Formula; Space group; Functional; Work function [eV]
(10-13)-oriented hexagonal Sr9Ti4Zn2Cu3 surface; P-6m2, hexagonal; ML-r2SCAN; 2.69